# Approximate values from a learned model for real and hypothetical materials (not calculations)

* Dy<sub>2</sub>Mo<sub>3</sub>O<sub>12</sub>(010) surface (Pbcn), from the bulk band edges: ML-hybrid DFT (HSE06) (remark: 4f levels left out) IP 10.38 eV
* Ga2O3 (I41/amd), (001) surface, from the bulk band edges: ML-hybrid DFT (HSE06) IP 8.22 eV
* Mg<sub>2</sub>NiSi<sub>2</sub>O<sub>7</sub>(100) surface (P-42<sub>1</sub>m), from the bulk band edges: ML-hybrid DFT (HSE06) IP 8.14 eV
* Ba3Na4Ca3BiP5 (P21), (012) surface, from the bulk band edges: ML-hybrid DFT (HSE06) IP 3.01 eV
* Sc<sub>2</sub>O<sub>2</sub>Se(01-12) surface (R-3m), from the bulk band edges: ML-hybrid DFT (HSE06) IP 5.61 eV
* TiZnP2WO11 (C2/c), (110) surface, from the bulk band edges: ML-DFT (r2SCAN) IP 9.08 eV
* CeTh7O16 (Fmmm), (110) surface, from the bulk band edges: ML-hybrid DFT (HSE06) IP 6.20 eV
* Ag<sub>2</sub>InBS<sub>4</sub>(110) surface (I-4), from the bulk band edges: ML-DFT (r2SCAN) IP 5.88 eV
* Ba2SeO (R-3m), (01-12) surface, from the bulk band edges: ML-r2SCAN+rVV10 IP 3.90 eV
* SrZnF<sub>4</sub>(101) surface (P2<sub>1</sub>/c), from the bulk band edges: ML-r2SCAN+U IP 8.17 eV
* SrSn<sub>2</sub>O<sub>3</sub>(010) surface (Cmmm), from the bulk band edges: ML-DFT (r2SCAN) IP 5.03 eV
* Ba<sub>2</sub>AlSe<sub>4</sub>(101) surface (P2<sub>1</sub>/c), from the bulk band edges: ML-hybrid DFT (HSE06) IP 5.04 eV
* C5H18Cl3N5O3RuS (P21), (101) surface, from the bulk band edges: ML-hybrid DFT (HSE06) IP 6.21 eV
* ordered GaSb<sub>0.25</sub>P<sub>0.75</sub>(001) surface (Pmn2<sub>1</sub>), from the bulk band edges: ML-hybrid DFT (HSE06) IP 5.12 eV
* La2ZnMnO6 (C2/m), (101) surface, from the bulk band edges: ML-hybrid DFT (HSE06) IP 6.64 eV
* CoPaO<sub>4</sub>(11-1) surface (C2/m), from the bulk band edges: ML-hybrid DFT (HSE06) IP 7.44 eV